Estimated by a model fitted to DFT

According to estimated r2SCAN+rVV10, W (111) (Im-3m) grown on ThO<sub>2</sub> (111) (Fm-3m) (remark: this method failed a lab check: work of separation) has a work of separation of 1.56 J/m².

At the estimated r2SCAN+rVV10 level, Y<sub>2</sub>C<sub>3</sub> (110) (I-43d) grown on RbTmS<sub>2</sub> (10-14) (R-3m) (remark: this method failed a lab check: work of separation) shows a work of separation of 1.4 J/m².

At the estimated r2SCAN+rVV10 level, MoSi<sub>2</sub> (001) (I4/mmm) grown on Mo (110) (Im-3m) shows a work of separation of 4.63 J/m².

According to estimated r2SCAN+rVV10, Im-3m Ta(110) on P6222 NbSi2(0001) has a work of separation of 5.15 J/m².

At the estimated r2SCAN+rVV10 level, Cmcm Nb2B3(010) on Pm-3n Mo3Si(111) shows a work of separation of 5.31 J/m².

According to estimated r2SCAN+rVV10, KBr (100) (Fm-3m) grown on CdP<sub>2</sub> (100) (Pna2<sub>1</sub>) has a work of separation of 0.32 J/m².

According to estimated r2SCAN+rVV10, HoHg (110) (Pm-3m) grown on AgAlSe<sub>2</sub> (101) (I-42d) (remark: this method failed a lab check: work of separation) has a work of separation of 1.68 J/m².

At the estimated r2SCAN+rVV10 level, TaGe<sub>2</sub> (0001) (P6<sub>2</sub>22) grown on YGa<sub>2</sub> (11-20) (P6/mmm) shows a work of separation of 2.84 J/m².

According to estimated r2SCAN+rVV10, AlB<sub>2</sub> (10-11) (P6/mmm) grown on Ag (110) (Fm-3m) has a work of separation of 1.87 J/m².

At the estimated r2SCAN+rVV10 level, P-31m Ta2N(0001) on R-3m MgAl2Se4(0001) (remark: this method failed a lab check: work of separation) shows a work of separation of 0.92 J/m².

According to estimated r2SCAN+rVV10, Y<sub>3</sub>Ge<sub>5</sub> (011) (Fdd2) grown on MgAl<sub>2</sub>O<sub>4</sub> (100) (Fd-3m) (remark: this method failed a lab check: work of separation) has a work of separation of 1.97 J/m².

At the estimated r2SCAN+rVV10 level, Zr<sub>5</sub>Al<sub>3</sub>C (10-11) (P6<sub>3</sub>/mcm) grown on RuB<sub>2</sub> (100) (Pmmn) shows a work of separation of 4.37 J/m².

At the estimated r2SCAN+rVV10 level, LiPb (11-20) (R-3m) grown on ZrSi<sub>2</sub> (001) (Cmcm) shows a work of separation of 1.32 J/m².

According to estimated r2SCAN+rVV10, P63/mmc C(0001) on Fm-3m Mg2Si(111) (remark: this method failed a lab check: work of separation) has a work of separation of 0.46 J/m².

According to estimated r2SCAN+rVV10, R-3c LaAlO3(11-20) on F-43m GaP(110) has a work of separation of 1.83 J/m².

At the estimated r2SCAN+rVV10 level, Zr<sub>2</sub>Se (100) (Pnnm) grown on Ba<sub>2</sub>ZrO<sub>4</sub> (110) (I4/mmm) (remark: this method failed a lab check: work of separation) shows a work of separation of 1.03 J/m².

According to estimated r2SCAN+rVV10, Li (100) (Im-3m) grown on WC (10-10) (P-6m2) has a work of separation of 2.76 J/m².

According to estimated r2SCAN+rVV10, V<sub>3</sub>S (110) (I-42m) grown on TiSe<sub>2</sub> (0001) (P-3m1) has a work of separation of 1.63 J/m².

According to estimated r2SCAN+rVV10, Cmcm ZrSi2(021) on P6/mmm NbAu2(11-20) has a work of separation of 3.23 J/m².

According to estimated r2SCAN+rVV10, P4/mcc NbTe4(100) on R-3m NaLuS2(0001) (remark: this method failed a lab check: work of separation) has a work of separation of 0.36 J/m².

At the estimated r2SCAN+rVV10 level, NbO (100) (Pm-3m) grown on NiAs (10-11) (P6<sub>3</sub>/mmc) shows a work of separation of 3.26 J/m².

At the estimated r2SCAN+rVV10 level, Sb (0001) (R-3m) grown on ZrRh<sub>3</sub> (111) (Pm-3m) shows a work of separation of 2.13 J/m².

At the estimated r2SCAN+rVV10 level, Zr(0001) on TaSi2(0001) (C40 structure) (remark: this method has passed no lab check, and failed one on pairs that react) shows a work of separation of 4.39 J/m².

At the estimated r2SCAN+rVV10 level, WB<sub>2</sub> (10-12) (P6<sub>3</sub>/mmc) grown on Li (110) (Im-3m) shows a work of separation of 2.8 J/m².

According to estimated r2SCAN+rVV10, Mo<sub>2</sub>N (100) (I4<sub>1</sub>/amd) grown on Cu<sub>3</sub>Sn (001) (Pmmn) has a work of separation of 2.6 J/m².

According to estimated r2SCAN+rVV10, Fm-3m ScS(100) on P-6m2 NbN(10-11) has a work of separation of 2.69 J/m².

According to estimated r2SCAN+rVV10, C (0001) (P6<sub>3</sub>/mmc) grown on TeO<sub>3</sub> (0001) (R-3c) (remark: this method failed a lab check: work of separation) has a work of separation of 0.38 J/m².

At the estimated r2SCAN+rVV10 level, VH<sub>2</sub> (111) (Fm-3m) grown on Bi<sub>2</sub>Te<sub>3</sub> (0001) (R-3m) (remark: this method failed a lab check: work of separation) shows a work of separation of 0.39 J/m².

According to estimated r2SCAN+rVV10, a P6_3/mmc molybdenum diselenide (0001)/R-3m lithium cobalt oxide (0001) junction has a work of separation of 0.45 J/m².

According to estimated r2SCAN+rVV10, Pd<sub>3</sub>Sn (111) (Pm-3m) grown on Fe<sub>3</sub>Al (100) (Fm-3m) has a work of separation of 3.15 J/m².

According to estimated r2SCAN+rVV10, P63/mmc Ti2InN(0001) on Fm-3m Al(100) has a work of separation of 4.1 J/m².

According to estimated r2SCAN+rVV10, Ni (001)/ZrC (110) (remark: this method has passed no lab check, and failed one on pairs that react) has a work of separation of 4.62 J/m².